| Compound | Symmetry | Functional | Shear modulus μ [GPa] |
|---|---|---|---|
| Tc6CN | Pbam | ML-PBEsol | 180 |
| GaSi8Ge2Bi3As4Pt2 | P3m1 | ML-r²SCAN+rVV10 | 35.6 |
| La3RhO7 | Cmcm | ML-r²SCAN | 56 |
| Y15AsS48 | P1 | ML-r²SCAN+rVV10 | 23.4 |
| Na2Ag2NpTe4 | C2/m | ML-r²SCAN+rVV10 | 13.1 |
| Ti15ReS32 | Cm | ML-r²SCAN | 31.4 |
| La2CuZn4Al3 | P-4m2 | ML-r²SCAN | 42.7 |
| Al3SnGeSb3 | R3m | ML-r²SCAN+rVV10 | 32.8 |